Estimated by a model fitted to DFT

monoclinic HfO2 (P21/c), S on O's site next to interstitial Co / ML-estimated HSE06 (remark: shallow levels aren't counted) / energy of the 0/-1 transition above the valence band top 4.89 eV
4H-SiC, complex formed by interstitial vanadium and interstitial Co / ML-estimated DFT-HSE06 / binding energy of the complex for neutral defects (energy released on pairing) 1.42 eV
monoclinic ZrO2, W on the Zr sublattice with the F_O substitutional defect as its nearest neighbour / estimated HSE06 / binding energy (Fermi level at the host's own trapped hole's level) -0.38 eV
C (Fd-3m), +2 state of Zn_i, diamond-cubic / ML-estimated r2SCAN / rate-limiting migration barrier 1.24 eV